tetragonal ZnMg₃SiN₄ (I4₁/a) by ML-r²SCANh (remark: without LO-TO splitting) → highest phonon wavenumber at q = 0 (without LO–TO splitting) 907 cm^-1
triclinic Te₁₁Mo₂RuW₄Au₂ (P1̄) by ML-r²SCAN+rVV10 → bulk modulus K 50 GPa
NaHgF3 (R3c) by ML-r²SCAN → bulk modulus K 56 GPa
monoclinic BaPbSi₂O₆ (P2₁) by ML-r²SCAN+rVV10, without spin-orbit coupling, averaged at 300 K, over all directions → direction-averaged hole mass 6 mₑ